| compound | symmetry | theory | estimated bandgap energy [eV] |
|---|---|---|---|
| Ba4CeTiO8 | Cmmm | ML-r²SCAN | 2.54 |
| potassium lanthanum scandium selenide (K₃LaSc₂Se₆) | C2/m, No. 12 | ML-r²SCAN+rVV10 | 2.01 |
| cesium rubidium cerium fluoride (CsRbCeF₆) | P3̄1c, No. 163 | ML-r²SCAN | 3.48 |
| S1 Se3 Ta1 W1 | Pm, No. 6 | ML-r²SCAN+rVV10 | 0.00 |
| Ba2Sr3Al2Ni10N4 | P-62m | ML-r²SCAN | 0.00 |
| Ge1 Mn1 Pd1 Pt5 Te4 | P2₁/m, No. 11 | ML-r²SCAN | 0.00 |
| Sr₂PtZn intermetallic | R3m, No. 160 | ML-r²SCAN | 0.00 |
| C₅H₁₆BrN₂O₄PPd | P1̄, No. 2 | ML-r²SCAN+rVV10 | 2.80 |